Machine-learning estimates, not calculations

Formula	System	Theory	Association energy (isolated defects minus complex) for EF at the CBM [eV]
wurtzite GaN	pair made of arsenic substituting for gallium and the cobalt interstitial (As_Ga–Coᵢ)	ML-estimated HSE06	0.76